Calculated results with some random noise added

## baddeleyite-type HfO2, N_O-Mg_Hf associate
approximate HSE results
remark: the host may rearrange around N_O(+3)
pairing energy for (Mg_Hf-N_O) (q = +1) from Mg_Hf (q = -2) + N_O (q = +3) (positive if bound): 2.98 eV